Estimates for ideal, clean interfaces

ML-predicted r2SCAN+rVV10 predicts that NdPt2(110) covered by HfB2(10-11) has a work of separation of 3.4 J/m².
ML-predicted r2SCAN+rVV10 predicts that ScAl3C3(0001) covered by Zn(0001) (remark: this method failed a lab check: work of separation) has a work of separation of 1.88 J/m².
ML-predicted r2SCAN+rVV10 predicts that BaWO4(001) covered by Zr2InN(0001) (remark: this method failed a lab check: work of separation) has a work of separation of 1.49 J/m².
ML-predicted r2SCAN+rVV10 predicts that Nb3Ge(111) covered by Cr2AlC(0001) has a work of separation of 4.16 J/m².
ML-predicted r2SCAN+rVV10 gives Ta2GaC(0001) covered by PtSe2(0001) a work of separation of 2.42 J/m².
ML-predicted r2SCAN+rVV10 gives BiTaO4(110) covered by MgV2O6(001) a work of separation of 1.58 J/m².
ML-predicted r2SCAN+rVV10 gives Nb4AlC3(0001) covered by MgAu(100) a work of separation of 3.17 J/m².
ML-predicted r2SCAN+rVV10 gives Cu(111) on Co-ended CoSi(111) (FeSi structure) (remark: this method has passed no lab check, and failed one on pairs that react) a work of separation of 2.92 J/m².
ML-predicted r2SCAN+rVV10 gives δ-NbN(100) covered by As(0001) a work of separation of 1.05 J/m².
ML-predicted r2SCAN+rVV10 predicts that SrO(100) covered by Ta6S(10-1) (remark: this method failed a lab check: work of separation) has a work of separation of 1.71 J/m².
ML-predicted r2SCAN+rVV10 gives Pm-3m ScPt(110) on Pm-3m ScPd3(100) a work of separation of 3.3 J/m².
ML-predicted r2SCAN+rVV10 predicts that trigonal GeO2(10-10) covered by ZrIr3(111) (remark: this method failed a lab check: work of separation) has a work of separation of 3.45 J/m².
ML-predicted r2SCAN+rVV10 predicts that Na(100) covered by YGa2(10-11) has a work of separation of 0.99 J/m².
ML-predicted r2SCAN+rVV10 predicts that Ti8C5(0001) covered by RuO2(101) has a work of separation of 5.99 J/m².
ML-predicted r2SCAN+rVV10 gives cubic TaN(100) covered by V3S(110) a work of separation of 3.71 J/m².
ML-predicted r2SCAN+rVV10 predicts that ThCl4(001) covered by NbRuSb(100) has a work of separation of 0.87 J/m².